hexagonal C(0001)/cubic SrSe(100) junction, lattice match 2 / ML-r2SCAN+rVV10 (remark: this method failed a lab check) / work of separation 0.30 J/m²